# Output of a DFT surrogate for real and hypothetical materials

When monoclinic BiAsSe3 [#12] is calculated with ML-DFT-r2SCAN, the r2SCAN-calculated ε_inf is 16.7.
When P4_2/nmc ZrO2 (100) grown on Fm-3m Na2O (110), lattice match 2 is calculated with ML-r2SCAN+rVV10 (remark: this method failed a lab check), the separation work is 2.05 J m-2.
We ran ML-r2SCAN+rVV10 with HSE06 band edges on a K atom occupying a Ba lattice site (KBa) in orthorhombic Ba2MgBiSb [#36] (remark: further charges may be stable) and found that its ε(0/-) − E_v is 0.00 eV.
When Mg3Sr on amorphous SiO2 is calculated with ML-DFT-r2SCAN (remark: a learned potential made the glass; this method failed a lab check), the gate electrode EWF is 2.99 eV.
We ran ML-r2SCAN+rVV10 with HSE06 band edges on Fm-3m NdS(100) on P42/mmc PtS(100) (remark: this method failed a lab check; 4f levels left out) and found that its electron barrier height is 0.78 eV.
When the orthorhombic DyRuBeB(120) surface [#19] is calculated with ML-DFT-r2SCAN, the surface formation energy is 1.90 J m-2.
When a Mg atom occupying an Al lattice site (MgAl) in monoclinic ordered CuAlSe1.5S0.5 [#5] is calculated with an ML model of the study of a defect (r2SCAN, against HSE06's band edges) (remark: further charges may be stable), the E_f(defect) at E_F = (E_V + E_C)/2 for the most favorable chemical potentials is 0.00 eV.
When triclinic C9H7BN10 [#2] is calculated with ML-DFT-r2SCAN, the r2SCAN-calculated ε_inf is 2.78.
We ran ML-r2SCAN+rVV10 on amorphous Si68Na19Ge8Zr5 oxide (remark: a learned potential made the glass) and found that its volumetric mass density is 2.57 g cm⁻³.
We ran ML-r2SCAN+rVV10 with HSE06 band edges on monolayer MoS2 on TaN(100) (remark: this method failed a lab check) and found that its electron barrier height is 0.38 eV.
We ran ML-DFT-r2SCAN on a film of crystalline HfWN2 on a-Al2O3, with 7 interfacial O atoms per nm² (remark: a learned potential made the glass; this method failed a lab check) and found that its gate electrode EWF is 5.10 eV.
When monoclinic Pd2AgSe3 [#11] is calculated with ML-DFT-HSE06, the predicted band gap E_g is 0.00 eV.
When monoclinic MgGa4O7 [#15] (T = 300 K) is calculated with ML-DFT-r2SCAN, the isotopically pure lattice thermal conductivity is 6.6 W/mK.
When Ba6Mg2Zn11Se19 [P-1] is calculated with ML-DFT-HSE06, the predicted band gap E_g is 2.71 eV.
When hexagonal SrAl12O19 [#186] is calculated with ML-DFT-r2SCAN, the average LTC at 300 K excluding isotope scattering, from r2SCAN Boltzmann transport calculations is 5.3 W/mK.
We ran ML-DFT-r2SCAN on orthorhombic YNiCuAl5 [#44] and found that its modulus of rigidity is 69 GPa.
When monoclinic BeCr2S4 [#8] (T = 300 K) is calculated with ML-DFT-r2SCAN, the isotopically pure lattice thermal conductivity is 21.0 W/mK.
We ran ML-r2SCAN with HSE06 band edges on Pt on a H-terminated diamond (001) substrate (remark: this method failed a lab check) and found that its electron barrier height is 4.91 eV.
When HoAlGe [Cmcm] is calculated with ML-DFT-r2SCAN (remark: 4f levels left out), the predicted band gap E_g is 0.00 eV.
When rhombohedral Ir2Mg3 [#166] is calculated with ML-DFT-r2SCAN, the plasma energy ħω_p is 4.08 eV.
We ran ML-RPBE on the monoclinic Hf2Ti2N3(31-1) surface [#12] and found that its O adsorption energy (RPBE) is -2.22 eV.
When orthorhombic Sr2Pr2MgIrPdO9 [#19] is calculated with ML-DFT-r2SCAN, the hole mass is 6.2 mₑ.
When orthorhombic Nb14MoRu [#65] is calculated with ML-DFT-r2SCAN, the modulus of rigidity is 42.3 GPa.
When the NaTa0.25Sb0.75O3–LaAlO3 heterointerface, coherently strained to (001)-oriented SrTiO3 is calculated with an ML model of a dielectric-dependent hybrid + SOC (remark: this method failed a lab check), the hole barrier from NaTa0.25Sb0.75O3 into LaAlO3 is -0.70 eV.
We ran ML-DFT-r2SCAN on the orthorhombic Ba5ZnIn4Pd(001) surface [#25] and found that its vacuum work function is 2.06 eV.
When ZrGa on BeTe(001) is calculated with ML-r2SCAN with HSE06 band edges (remark: this method failed a lab check), the electron barrier height is 1.75 eV.
We ran ML-DFT-r2SCAN on rhombohedral V2Ru2Ge [#166] and found that its enthalpy of formation is -0.37 eV per atom.
We ran ML-r2SCAN+rVV10 with HSE06 band edges on a P6/mmm La10Si8O3 (10-10) contact to P6_3/mmc WS2 (0001) (remark: this method failed a lab check) and found that its electron barrier height is 0.41 eV.
We ran ML-DFT-r2SCAN on ZrAg2Ge3Cl3F9 [P-1] and found that its static ε_r is 13.1.
We ran ML-r2SCAN+rVV10 on P-4m2 AlInP2 (001) [zincblende (100)] grown on P4/nmm LaOF (100), lattice match 2 (remark: this method failed a lab check) and found that its separation work is 1.18 J m-2.
When the a-Mg2Nb2O7/GaN interface is calculated with ML-r2SCAN with hybrid band edges (remark: a learned potential made the glass; this method failed a lab check), the electron barrier from GaN into Mg2Nb2O7 is 1.11 eV.
We ran ML-r2SCAN+rVV10 on monolayer WSSe (Se side down) on Rh(111) and found that its unrelaxed work of separation W_sep is 1.23 J m-2.